Estimates for ideal, clean interfaces

{"compound": "cubic VN(100)/cubic InP(100) interface", "method": "surrogate r2SCAN+rVV10", "remark": "this method failed a lab check: work of separation", "interface separation energy [J/m^2]": 1.12}